Mg2NbInSe12N16 [C2/m] was studied in ML-r²SCAN+rVV10, where its effective mass of electrons equals 1.29 m_0. Within ML-HSE06 hybrid DFT, CdTi5Nb6O26 [P2/m] is found to have a predicted bandgap of 3.62 eV. Within ML-HSE06 hybrid DFT, orthorhombic Sc2HfTe9As6P3 [Pmn21, #31] is found to have a predicted bandgap of 0.00 eV. Within ML-HSE06 hybrid DFT, interstitial P in Ca3In2P4 [Pnnm] (remark: further charges may be stable) is found to have a transition level ε(+/0) measured from the VBM of 0.51 eV. Within ML-r²SCAN+rVV10, tetragonal Zn3Ba3CsTeSe9 [I-42d, #122] is found to have a predicted bandgap of 0.00 eV. cubic Ag12In3Mg16Ac3 [Fm-3m, #225] was studied in ML-r2SCAN meta-GGA, where its E_form equals -0.26 eV atom⁻¹. Within ML-r²SCAN and r²SCAN+rVV10, Zn7Be7Se10S4 [P3] is found to have an optical dielectric constant of 5.73. triclinic V2Cd2O7 [P-1, #2] was studied in ML-r2SCAN meta-GGA, where its effective mass of electrons equals 6.1 m_0. a-Si0.45S0.55 was studied in ML-r2SCAN meta-GGA (remark: a learned potential made the glass), where its ε(0) equals 5.99. Within ML-r2SCAN meta-GGA, rhombohedral Al8Zr3Sc [R3m, #160] is found to have an E_form of -0.57 eV atom⁻¹. hexagonal Ta4ZnS8 [P63/mmc, #194] was studied in ML-r2SCAN meta-GGA, where its bulk modulus B0 equals 75 GPa. rhombohedral GeC [R3m, #160] was studied in ML-r2SCAN meta-GGA, where its average linear thermal expansion coefficient at room temperature equals 3.1 ppm/°C.